ML-DFT-r2SCAN gives Cr₂Ni₉Rh (No. 123) a plasma frequency ω_p of 3.73 eV. ML-DFT-r2SCAN predicts that Ba2Pd3ZnSn4 (P-4m2) has a plasma frequency ω_p of 4.43 eV. ML-r2SCAN+U predicts that HgNi₂O₁₂PtSr₄ (No. 14) has a plasma frequency ω_p of 1.21 eV. ML-DFT-r2SCAN gives CaCrIn₃ (No. 65) a plasma frequency ω_p of 3.07 eV. ML-DFT-r2SCAN gives Y5Si7 (Im-3) a plasma frequency ω_p of 2.46 eV. ML-DFT-r2SCAN predicts that ReNiRh2 (I4/mmm) has a plasma frequency ω_p of 5.37 eV. ML-DFT-r2SCAN predicts that Al₃CaGaHf₄Ni₂ (No. 129) has a plasma frequency ω_p of 2.87 eV. ML-DFT-r2SCAN gives IrY (No. 221) a plasma frequency ω_p of 4.07 eV.